At the ML-r²SCAN level, the (2-1-12) surface plane of trigonal InFeO3 [P-31c, no. 163] shows an ionization energy of 5.6 eV.
According to ML-HSE06, triclinic SrTi3V3CoP6O27 [P-1, no. 2] has an estimated band gap of 1.9 eV.
According to ML-r²SCAN+rVV10, amorphous 59.9HfO2·13Y2O3·20.3SrO·6.8SiO2 (remark: a learned potential made the glass) has a density of 7.1 g/cm³.
According to ML-r²SCAN, Tl-doped Cu at 700 K has a free energy of segregation to grain boundaries of -0.7 eV.